# Neural-network predictions for real and hypothetical materials (not first-principles results)

Task: estimate the ML-DFT-HSE06 result for Zn5TeS6 (space group C2/c, No. 15).
Answer: below-bandgap Fresnel reflectance 0.185

Task: estimate the ML-r2SCAN and HSE06 result for Ba2CdNi2HgO6 (space group P4/mmm).
Answer: below-bandgap Fresnel reflectance 0.136

Q: What does ML-DFT-HSE06 give for NiTeH6 (space group R-3, No. 148)?
A: The below-bandgap Fresnel reflectance is 0.138.

Task: estimate the ML-r2SCAN and r2SCAN+rVV10 result for Mg3Te2S (space group Pn-3, No. 201).
Answer: below-bandgap Fresnel reflectance 0.140